This document contains no calculations or measurements, only machine-learned estimates of what each named method would give. Some random noise has been added.

Q: What is the estimated r2SCAN meta-GGA interface segregation energy (referenced to the dopant inside the semiconductor, negative if the best interface site attracts it) for B at a site normally held by Si at the interface of BaGe$_{6}$ on Si (110) (remark: an idealized interface)? A: -0.48 eV.
In the estimated r2SCAN meta-GGA description of a single Bi atom replacing Si at an interface site in the CoSi/Si (111) stack (remark: an idealized interface), the segregation energy (minimum dopant energy over interface sites minus its energy within the semiconductor) is -1.2 eV.
Here the bulk-to-interface transfer energy (dopant energy at the best interface site minus that in the semiconductor) for a single Nb interstitial at the interface that Si (110) forms with Rh$_{2}$Sb (remark: an idealized interface) is given by estimated r2SCAN meta-GGA as -2.5 eV.
For the segregation energy (minimum dopant energy over interface sites minus its energy within the semiconductor) for an interstitial Li atom where ErAs meets Si (100) (remark: an idealized interface), the estimated r2SCAN meta-GGA value is -1.2 eV.
The estimated r2SCAN meta-GGA segregation energy (negative when the best interface site is more stable than a site inside the semiconductor) for interstitial Na at the interface that Si (100) forms with a-Zr$_{0.9}$Y$_{0.1}$O$_{1.95}$ (remark: an idealized interface; a learned potential made the glass) is -2.4 eV.
With estimated r2SCAN meta-GGA, the dopant segregation energy for C at an interstitial site at the buried interface of La$_{4}$Rh$_{3}$-covered Si (111) (remark: an idealized interface) is -2.52 eV.
Turning to interstitial Cr in the interfacial region of V$_{3}$Pt/Si (111) (remark: an idealized interface), the estimated r2SCAN meta-GGA bulk-to-interface transfer energy (dopant energy at the best interface site minus that in the semiconductor) amounts to about -1.7 eV.
Estimated segregation energy (negative when the best interface site is more stable than a site inside the semiconductor) for substitutional Zn at the junction of a-Dy$_{0.9}$Si$_{0.1}$O$_{1.55}$ and SiGe (100) (remark: an idealized interface; a learned potential made the glass) (estimated r2SCAN meta-GGA): about -0.03 eV.
Method: estimated r2SCAN meta-GGA; property: energy of segregation (dopant at the optimal interface site minus dopant in the semiconductor); structure: the Ge_Si substitutional defect at the interface of Si (110) with an overlayer of NbGe$_{2}$ (remark: an idealized interface); value: 0.0 eV.
In the case of the HfOs (relaxed from COD 1523505)/Si (110) interface with the F interstitial (remark: an idealized interface), the best-site segregation energy from estimated r2SCAN meta-GGA is about -1.2 eV.
For a system consisting of the Mg_Ge substitutional defect in the interfacial region of Nb$_{3}$Au$_{2}$/Ge (100) (remark: an idealized interface), the estimated r2SCAN meta-GGA interface segregation energy (referenced to the dopant inside the semiconductor, negative if the best interface site attracts it) is -1.91 eV.
The estimated r2SCAN meta-GGA data give the best-site segregation energy for one Mg atom in place of a host Si atom at the Si (111) face beneath a layer of Nb$_{3}$Ga (remark: an idealized interface) as -3.5 eV.
With exchange and correlation described by estimated r2SCAN meta-GGA, the bulk-to-interface transfer energy (dopant energy at the best interface site minus that in the semiconductor) for As substituting for Si located at the Si (100)/a-Zr$_{0.6}$Tm$_{0.4}$O$_{1.54}$N$_{0.17}$ boundary (remark: an idealized interface; a learned potential made the glass) is -0.91 eV.
The value we adopt for the estimated r2SCAN meta-GGA segregation energy (energy change on moving the dopant from inside the semiconductor to its most stable interface site) of Al at an interstitial site where ScSi meets Ge (110) (remark: an idealized interface) is about -3.1 eV.
For the segregation energy (best interface site versus semiconductor bulk, negative values favour pile-up) for the Ni (fcc)/Si (100) interface with As on the Si sublattice (remark: an idealized interface), the estimated r2SCAN meta-GGA value is about -0.5 eV.
The estimated r2SCAN meta-GGA prediction for the solute segregation energy (energy with the dopant at its preferred interface site less that with it in the semiconductor) of a single Mo interstitial at the interface of RhSi (FeSi type) on SiGe (100) (remark: an idealized interface) is -2.05 eV.
Based on estimated r2SCAN meta-GGA, the interface segregation energy (lowest-energy interface site minus semiconductor bulk site) for the Be-on-Si substitution at the interface of Si (100) with an overlayer of ScRu (relaxed from COD 1523180) (remark: an idealized interface) is estimated at -1.2 eV.
